{"compound": "Cs2PtTe2", "space_group": "Immm", "method": "ML-r²SCAN+rVV10", "mean electron mass [m_e]": 0.63}
{"compound": "ZrNiSi2(001) surface", "space_group": "Cmcm", "method": "ML-r2SCAN", "work function [eV]": 4.35}
{"compound": "A-site-ordered spinel CuInCr4S8", "method": "ML-HSE06", "energy of formation [eV/atom]": -0.98}
{"compound": "LaBiO2Te", "space_group": "I4mm", "system": "temperature: 300", "method": "ML-r2SCAN", "mean lattice thermal conductivity with one isotope of each element at 300 K by the Boltzmann equation in r2SCAN [W/(m K)]": 1.92}
{"compound": "Fe3Sb", "space_group": "I4/mmm", "method": "ML-r²SCAN, quasi-harmonic to first order", "mean linear thermal expansion at 300 K by r2SCAN [10⁻⁶/K]": 16.1}
{"compound": "hafnium in copper at 850 K", "method": "ML-r2SCAN", "free energy of segregation to grain boundaries [eV]": -0.82}
{"compound": "amorphous Si70Ca18B12 oxynitride with 48% N", "method": "ML-r²SCAN+rVV10", "remark": "a learned potential made the glass", "Young's modulus [GPa]": 118}
{"compound": "Cmcm ScGe2(021)/Cc BiScO3(010) interface", "method": "ML-r²SCAN+rVV10 with HSE06 band edges", "remark": "this method failed a lab check", "electron barrier [eV]": 0.63}
{"compound": "ZnRh2Sb", "space_group": "Fm-3m", "system": "neutral Sb vacancy, Sb-rich", "method": "ML-r²SCAN+rVV10", "defect formation energy [eV]": 0.56}
{"compound": "BaMgBr2O7", "space_group": "P-1", "system": "(010) surface, from the bulk band edges", "method": "ML-r2SCAN", "ionization energy [eV]": 7.11}
{"compound": "AuSb2 on top of AlGaN2(10-10)", "method": "ML-r2SCAN", "interface energy [J/m²]": 1.80}
{"compound": "amorphous W90Nb10 oxide", "method": "ML-r²SCAN+rVV10", "remark": "a learned potential made the glass", "formation energy [eV/atom]": -2.24}
{"compound": "P4_2/mnm CrO2(110) grown on R-3c LaAlO3(01-12), fit 3", "method": "ML-r²SCAN+rVV10", "remark": "this method failed a lab check", "work of separation [J/m²]": 2.00}
{"compound": "Th3ZrO8(111) surface", "space_group": "Pm-3m", "method": "ML-r2SCAN", "surface energy [J/m2]": 0.92}
{"compound": "VNi2Ga on CdSe(0001)", "method": "ML-r2SCAN", "interface energy [J/m²]": 0.53}
{"compound": "La2NiRh3Al4", "space_group": "P-4m2", "method": "ML-r2SCAN", "estimated band gap [eV]": 0.00}
{"compound": "non-crystalline Ge23S30Se47", "method": "ML-r²SCAN with HSE06's shift", "remark": "a learned potential made the glass; this method failed a lab check", "estimated Tauc gap [eV]": 1.97}
{"compound": "Bi2Cu2O5", "space_group": "Pcc2", "method": "ML-r²SCAN+rVV10", "hole mass [m_e]": 3.7}
{"compound": "SrNb3Co5O14", "space_group": "P2/m", "system": "interstitial Co (Co_i) diffusion, ion charge: 1, path: the easiest", "method": "ML-HSE06 on a learned potential's paths", "migration barrier [eV]": 1.32}
{"compound": "RhPd7", "space_group": "Fm-3m", "method": "ML-PBEsol", "phonon-limited resistivity at 300 K [μΩ cm]": 9.9}
{"compound": "Fm-3m Pt(100) grown on P6_3/mmc Ti2AlC(0001)", "method": "ML-r²SCAN+rVV10", "remark": "this method failed a lab check", "work of separation [J/m²]": 6.65}
{"compound": "KSr2Ti2OsO9", "space_group": "P-3m1", "method": "ML-r²SCAN+U", "bulk modulus [GPa]": 191}
{"compound": "Ca8As5(10-1) surface", "space_group": "C2/m", "method": "ML-r2SCAN", "work function [eV]": 2.84}
{"compound": "ordered Mg0.5Zn0.5Te0.5S0.5", "space_group": "R3", "method": "ML-HSE06", "electronic permittivity": 5.35}
{"compound": "Al0.25Ga0.75As/Al0.5625Ga0.4375P on a (001) GaAs substrate", "method": "ML-HSE06 + spin-orbit coupling", "remark": "this method failed a lab check", "hole barrier from the first layer into the second [eV]": 0.50}
{"compound": "ordered SnIn0.5Ga0.5", "space_group": "P2_1/m", "method": "ML-r2SCAN", "shear modulus [GPa]": 17.2}
{"compound": "NaIn3As2Se2(114) surface", "space_group": "P-4m2", "method": "ML-r²SCAN+rVV10", "surface energy [J/m2]": 0.57}
{"compound": "In", "space_group": "R-3", "system": "(40-41) surface", "method": "ML-r2SCAN", "work function [eV]": 3.92}
{"compound": "ordered K3InSi0.25Sn0.75", "space_group": "Cmc2_1", "method": "ML-r2SCAN", "phonon-limited resistivity at 300 K [μΩ cm]": 119}
{"compound": "amorphous Sn56Zn23S21 oxide", "method": "ML-r2SCAN", "remark": "a learned potential made the glass", "static dielectric constant": 12.1}
{"compound": "ZnAlSbS", "space_group": "R3m", "method": "ML-r²SCAN+rVV10", "mean electron mass [m_e]": 0.177}
{"compound": "GaV/a-SiO2 stack", "method": "ML-r2SCAN", "remark": "a learned potential made the glass", "unrelaxed work of separation [J/m²]": 0.19}